Nb5Rh3B (P63/mcm)
functional: ML-r²SCAN
bulk modulus K: 228 GPa

Rb2Be3Se4 (Ibam), temperature: 300
functional: ML-r2SCAN+rVV10
Tr(κ_L)/3 of the isotopically pure material at 300 K (BTE, r2SCAN functional): 2.39 W/(m·K)

BeF2(10-10)/KLaS2(10-11) junction
functional: ML-r2SCAN+rVV10 with HSE06 band edges
VBM of BeF2 relative to KLaS2: -5.37 eV

La2V3Ge (Pmm2)
functional: ML-r²SCAN
Drude plasma frequency: 1.89 eV

CoSn2/ZnO(000-1) contact
functional: ML-r2SCAN with HSE06 band edges
remark: this method failed a lab check
n-type SBH: 0.38 eV

CaSe (Fm-3m), lithium dopant on a calcium site (Li_Ca), growth conditions most conducive to defect formation
functional: ML-r2SCAN+rVV10 with HSE06 band edges
remark: further charges may be stable
formation energy (E_F = E_g/2): -0.03 eV

BeUSiO6 (P312)
functional: ML-r²SCAN
predicted E_gap: 1.90 eV

Al0.37Hf0.35Ta0.28O1.955 glass
functional: ML-r2SCAN with HSE06's shift
remark: a learned potential made the glass; this method failed a lab check
predicted band gap energy by the Tauc method: 4.98 eV

ZnGaAlGeN4 (I-4), temperature: 300
functional: ML-r²SCAN
Tr(κ_L)/3 of the isotopically pure material at 300 K (BTE, r2SCAN functional): 81 W/(m·K)

K2SnGeSb2O10 (Cmce), (001) surface
functional: ML-r²SCAN
VBM depth below vacuum: 5.18 eV

Cs2RbOF (P-1)
functional: ML-HSE
predicted E_gap: 2.36 eV

Cs2Sb4S7 (C2/c)
functional: ML-r2SCAN+rVV10
Tr(κ_L)/3 of the isotopically pure material at 300 K (BTE, r2SCAN functional): 0.63 W/(m·K)

Li4Mn2Ge3O10 (C2/c)
functional: ML-r2SCAN+U
bulk modulus K: 85 GPa

Cs3Tl3H4Br6 (P21)
functional: ML-HSE
predicted E_gap: 3.44 eV

P0.93Hf0.07O2.465 glass
functional: ML-r2SCAN with HSE06's shift
remark: a learned potential made the glass; this method failed a lab check
predicted band gap energy by the Tauc method: 6.89 eV

BaY2NiO5 (Pnma), (100) surface, from the bulk band edges
functional: ML-r2SCAN+U
VBM depth below vacuum: 4.32 eV

As20S41Sb33Si6 glass
functional: an ML model of a learned potential
mass per unit volume: 4.08 g/cc

VRu2B(001) surface (Cmcm)
functional: ML-r²SCAN
work function Φ: 4.41 eV

InTe(110) surface (Pnma)
functional: ML-r2SCAN+rVV10
VBM depth below vacuum: 5.11 eV

RuAl(110)/Ni2Si(100) (Co2Si type) interface
functional: ML-r2SCAN+rVV10
remark: this method failed a lab check
interfacial work of separation: 3.92 J/m2

Na5IO6 (R-3c)
functional: ML-HSE
predicted E_gap: 3.69 eV

Mg2Cu on AlGaN2(10-10)
functional: ML-r²SCAN
interface energy: 0.75 J/m2

La4Rh3 on CdS(0001)
functional: ML-r²SCAN
interface energy: -2.24 J/m2

amorphous ScHoO3 on monolayer MoS2
functional: ML-r2SCAN with hybrid band edges
remark: a learned potential made the glass; this method failed a lab check; 4f levels left out
CBM of ScHoO3 relative to MoS2: 3.27 eV